Properties predicted by machine learning for possibly hypothetical materials.

| formula | space group | theory | ΔH<sub>f</sub> (incl. SOC) [eV per atom] |
|---|---|---|---|
| Cs<sub>3</sub>La<sub>3</sub>HfS<sub>8</sub> | R-3m, rhombohedral | ML-r2SCAN+rVV10 | -2.13 |
| Mg<sub>2</sub>Ni<sub>2</sub>Sn | Immm, orthorhombic | ML-DFT-r2SCAN | -0.18 |
| Ca<sub>2</sub>AgGaS<sub>4</sub> | Fmm2, orthorhombic | ML-DFT-r2SCAN | -1.44 |
| tin triphosphide (SnP<sub>3</sub>) | R-3m, rhombohedral | ML-DFT-r2SCAN | -0.05 |